Machine-learning estimates, not calculations

platinum(111) on Y-terminated yttrium diboride (11−21) was studied in surrogate r²SCAN+rVV10 (remark: this method has passed no lab check, and failed one on pairs that react), where its reversible work per unit area to separate the interface into two free surfaces equals 4.35 J/m².